copper aluminate [Imma], Al-on-Cu antisite defect (AlCu) by ML-DD-RSH-CAM (remark: further charges may be stable) => (1+/0) charge transition level above the VBM 3.73 eV
Te68Se17As15 glass by ML-r2SCAN+D3 (remark: a learned potential made the glass) => energy of formation (E_form) 0.10 eV atom⁻¹
Ba1 Ga2 Se2 Te2 [Cccm] by ML-HSE06 with spin-orbit coupling => predicted bandgap 1.68 eV
Ge1 O7 Te2 [Pmn21], Cl incorporated on the Te sublattice (ClTe) by ML-DFT-HSE06 (remark: further charges may be stable) => (0/1-) charge transition level above the VBM 2.27 eV